Neural-network predictions for known or invented materials:

ML-r2SCAN+U run on cubic potassium hexafluoromanganate(IV), (111) slab finished: surface energy = 0.14 J m-2
ML-r2SCAN+rVV10 run on Bi0.21Si0.38Te0.41 glass (remark: a learned potential made the glass) finished: mass density = 4.98 g/cc